Neural-network predictions for real and hypothetical materials.

When scandium(III) sulfide [Pbcn] is calculated with ML-HSE06, the clamped-ion dielectric permittivity ε(∞) is 7.04.
We ran ML-r²SCAN with HSE06 band edges on La on the Ba site (La_Ba) in 9R perovskite barium metasilicate (in the growth that favours it most) (remark: further charges may be stable) and found that its defect formation energy at mid-gap is -0.80 eV.